Calculated results with some random noise added

approximate r2SCAN run on SiC (P63mc), interstitially diffusing Fe in charge state 0, 4H, unpaired electrons: 2 finished: kinetic barrier to long-range diffusion (within the (0 0 1) plane) = 1.96 eV
approximate r2SCAN run on BN (F-43m), Br migration by the interstitial mechanism, zinc-blende, charge -1 finished: diffusion barrier (in all three dimensions) = 4.69 eV
approximate HSE06 run on GeO2, diffusing La interstitials [+3], rutile (remark: r2SCAN's barrier changed by -0.31 eV from the smaller supercell to the larger, so it may not be converged in the cell's size; In r2SCAN a form with the displaced host atom further from the guest, or the host further rearranged, lies up to 0.1 eV below the lowest compact form) finished: kinetic barrier to long-range diffusion (in all three dimensions) = 1.87 eV
approximate r2SCAN run on zinc-blende ZnTe, Hf_int^+2 finished: migration enthalpy (in all three dimensions) = 0.69 eV
approximate r2SCAN run on Ag, Ti(Ag) diffusing via V(Ag), fcc finished: migration barrier (in all three dimensions) = 0.54 eV
approximate r2SCAN run on HfZrO4 (Pc), H atom at an interstitial site, q = -1, ordered ferroelectric finished: rate-limiting migration barrier (along [0 0 1]) = 0.75 eV
approximate r2SCAN run on CoSi2, Au_Co + V_Co complex, fluorite-type finished: migration enthalpy (in all three dimensions) = 2.48 eV